Estimated by a model fitted to DFT

monoclinic ZrO₂, Sb_{Zr}–Ti_{Zr} center | ML-estimated HSE06 | association energy (energy released on pairing) for Sb_{Zr}⁺ + Ti_{Zr}⁰ → (Sb_{Zr}–Ti_{Zr})⁺: 0.14 eV
α-quartz GeO2 in P3121, interstitial C next to interstitial N | surrogate HSE06 | association energy (energy released on pairing) for neutral defects: 3.87 eV
bixbyite In2O3 in Ia-3, Be on In's site next to Zn on In's site | ML-HSE06 | association energy (energy released on pairing) for Be_{In}⁺ + Zn_{In}⁺ → (Be_{In}–Zn_{In})²⁺: 0.83 eV
C-type Sc₂O₃, Ca_{Sc}–Ca_{Sc} center | ML-estimated HSE06 | association energy (energy released on pairing) for Ca_{Sc}⁻ + Ca_{Sc}⁻ → (Ca_{Sc}–Ca_{Sc})²⁻: -0.23 eV
HfO2 in Pca21, Be on Hf's site next to Cd on Hf's site | estimated HSE06 | association energy (energy released on pairing) for Be_{Hf}⁰ + Cd_{Hf}⁰ → (Be_{Hf}–Cd_{Hf})⁰: 1.62 eV
wurtzite GaN in P6₃mc, K_{Ga}–V_{Ga} center | ML-HSE06 | association energy (energy released on pairing) for K_{Ga}⁻ + V_{Ga}⁰ → (K_{Ga}–V_{Ga})⁻: 2.64 eV
3C-SiC in F4̄3m, Ga_{C}–N_{C} center | ML-HSE06 | association energy (energy released on pairing) for Ga_{C}⁰ + N_{C}⁺ → (Ga_{C}–N_{C})⁺: 0.36 eV
α-Al2O3 in R-3c, Ag on Al's site next to interstitial H | estimated HSE06 | association energy (energy released on pairing) for Ag_{Al}⁻ + Hᵢ⁺ → (Ag_{Al}–Hᵢ)⁰: 1.17 eV
wurtzite ZnO, V_{Zn}–Coᵢ center | ML-predicted HSE06 | association energy (energy released on pairing) for V_{Zn}⁰ + Coᵢ²⁺ → (V_{Zn}–Coᵢ)²⁺: 3.22 eV
cubic Y2O3 in Ia-3, Hf on Y's site next to Mn on Y's site | ML-estimated HSE06 | association energy (energy released on pairing) for Hf_{Y}⁺ + Mn_{Y}⁺ → (Hf_{Y}–Mn_{Y})²⁺: -0.06 eV
zinc-blende GaAs in F4̄3m, Be_{Ga}–Ti_{Ga} center | ML-HSE06 | association energy (energy released on pairing) for Be_{Ga}⁻ + Ti_{Ga}⁰ → (Be_{Ga}–Ti_{Ga})⁻: 0.02 eV
hexagonal La2O3 in P-3m1, Mg on La's site next to interstitial Cr | ML-estimated HSE06 | association energy (energy released on pairing) for Mg_{La}⁻ + Crᵢ⁰ → (Mg_{La}–Crᵢ)⁻: 0.6 eV
zinc-blende GaP in F4̄3m, As_{P}–In_{Ga} center | ML-predicted HSE06 | association energy (energy released on pairing) for As_{P}⁰ + In_{Ga}⁰ → (As_{P}–In_{Ga})⁰: -0.03 eV
α-SnO, Lu_{Sn}–O_{Sn} center | ML-HSE06 | association energy (energy released on pairing) for Lu_{Sn}⁻ + O_{Sn}⁰ → (Lu_{Sn}–O_{Sn})⁻: 0.41 eV
monoclinic Ga₂O₃, Be_{Ga}–P_{O} center | ML-estimated HSE06 | association energy (energy released on pairing) for Be_{Ga}⁻ + P_{O}³⁺ → (Be_{Ga}–P_{O})²⁺: 2.17 eV
MgO in Fm3̄m, Na_{Mg}–Beᵢ center | estimated HSE06 | association energy (energy released on pairing) for Na_{Mg}⁻ + Beᵢ⁰ → (Na_{Mg}–Beᵢ)⁻: 0.22 eV